| Formula | Space group | System | Method | Remark | Result |
|---|---|---|---|---|---|
| Hf2Ir3Ge2 | R-3m | neutral V_Hf defect, Hf-rich | ML-r2SCAN | - | formation enthalpy 3.1 eV |
| interface of BiY0.75Al0.25O3 with LaScO3 (substrate: LuScO3(001)) | - | - | an ML model of a dielectric-dependent hybrid with spin–orbit coupling | this method failed a lab check | valence band offset of BiAl0.25Y0.75O3 with respect to LaScO3 0.9 eV |
| P3_121 GeO2 (10-11)/P-3m1 SnS2 (0001) | - | - | ML-r2SCAN+rVV10 with HSE06 band edges | - | valence band offset of GeO2 with respect to SnS2 -2.1 eV |
| Na2Th(PO4)2 | C2/c | T = 300 K | ML-r2SCAN | - | κL (isotopically pure) 1.3 W/(m·K) |
| P8Ru7WSe4 | Cm | - | ML-r2SCAN+rVV10 | - | ħω_p 1.6 eV |
| ZrN (100)/monolayer PbI2 junction | - | - | ML-r2SCAN+rVV10 | - | ideal work of separation (unrelaxed) 1.5 J m-2 |
| Pnma GeS (100)/Ama2 Sr2GeSe4 (100) | - | - | ML-r2SCAN+rVV10 with HSE06 band edges | - | valence band offset of GeS with respect to Sr2GeSe4 0.8 eV |
| I4/mmm WSi2 (001) contact on P2_13 FeSi (100) | - | - | ML-r2SCAN+rVV10 with HSE06 band edges | this method failed a lab check | φBn 0.8 eV |
| Hf6Ti8Nb3Si8 | C2/c | - | ML-r2SCAN, quasi-harmonic to first order | - | r2SCAN-calculated average linear thermal expansivity at T = 300 K 7 ×10⁻⁶ K⁻¹ |
| BaCd2Zn4(001) slab | I4/mmm | - | ML-r2SCAN | - | γ_surf 0.6 J m-2 |
| a-TiO2–Ta2O5–Al2O3 (68.4 mol% TiO2, 19.1 mol% Ta2O5, 12.5 mol% Al2O3) | - | - | ML-r2SCAN | a learned potential made the glass | static dielectric constant 21 |
| Zr | P6_3/mmc | dilute Au impurity | ML-r2SCAN | - | solution energy E_sol (elemental solute reference) -0.7 eV |
| Ba2Bi | P-62m | - | ML-r2SCAN | - | ρ(300 K) 187 μΩ-cm |
| P3_121 GaPO4 (0001)/Fd-3m C (111) | - | - | ML-r2SCAN+rVV10 with HSE06 band edges | - | valence band offset of GaPO4 with respect to C -1.8 eV |
| Be (0001)/Ti-terminated Ti3AlC2 (0001) (312 MAX type) stack | - | - | ML-r2SCAN+rVV10 | this method failed a lab check | ideal work of separation (W_sep) 4.4 J m-2 |
| interface of Al0.75Ga0.25As0.5P0.5 with Ga0.75In0.25P (substrate: Al0.9375Ga0.0625As(001)) | - | - | ML-HSE06 with spin–orbit coupling | this method failed a lab check | valence band offset of Al0.75Ga0.25As0.5P0.5 with respect to In0.25Ga0.75P -0.2 eV |
| Fm-3m NaF (100)/F-43m AlAs (100) | - | - | ML-r2SCAN+rVV10 with HSE06 band edges | - | valence band offset of NaF with respect to AlAs -5.8 eV |
| Fe46Ni17B37 metallic glass (at.%) | - | - | ML-r2SCAN | a learned potential made the glass | energy of formation ΔEf 0.0 eV/atom |
| AgMg2InSe4 | I-42m | Ce_Mg defect | ML-r2SCAN+rVV10 with HSE06 band edges | further charges may be stable | (0/+) charge transition level above the VBM 2.2 eV |
| Cd2AuNF6 | Pmm2 | - | ML-r2SCAN | - | predicted VBM–CBM gap 1.8 eV |
| Be2CrTe | Cmmm | (010) surface | ML-r2SCAN+rVV10 | - | γ_surf 0.2 J m-2 |
| TiAl2/BAs (110) | - | - | ML-r2SCAN | - | γ_int 1.2 J m-2 |
| LaVO4 | Cmcm | F_O defect, at the allowed chemical potentials that minimize its formation energy | ML-r2SCAN with HSE06 band edges | further charges may be stable | formation energy with the Fermi level at midgap 0.1 eV |
| GeS2 | I-4 | Te_S defect | an ML model of the study of a defect (r2SCAN+rVV10, against HSE06's band edges, with one trapped carrier's self-interaction removed) | further charges may be stable | E_form (mid-gap Fermi level, growth conditions favoring the defect) 0.4 eV |